Estimated by a model fitted to DFT

1. Ti, S_Ti bound to a nearest-neighbour Ti vacancy, hcp: ML-r2SCAN migration barrier 1.16 eV
2. SiC (P63mc), Mo on the C site paired with a C vacancy [-2], 4H: ML-predicted HSE06 hopping barrier for long-range diffusion 4.21 eV
3. SnO2, substitutional Y on the Sn sublattice diffusing with a Sn vacancy in the -5 charge state, rutile: ML-r2SCAN migration barrier 2.81 eV
4. GaN, Se_N–V_N complex [+2], wurtzite: ML-estimated r2SCAN migration enthalpy 4.32 eV
5. ZrO2 (P42/nmc), Ru migration by the interstitial mechanism, tetragonal, charge +3: ML-estimated HSE06 diffusion barrier 2.75 eV
6. CaF2 (Fm-3m), Hf_Ca-V_Ca pair in charge state 0, fluorite-type: ML-predicted HSE06 hopping barrier for long-range diffusion 2.97 eV
7. TiO2, Re_Ti-V_Ti pair, q = -1, anatase: ML-r2SCAN kinetic barrier to long-range diffusion 2.77 eV
8. fcc Pt, Na substituting Pt and migrating via a Pt vacancy: ML-predicted r2SCAN migration energy 1.74 eV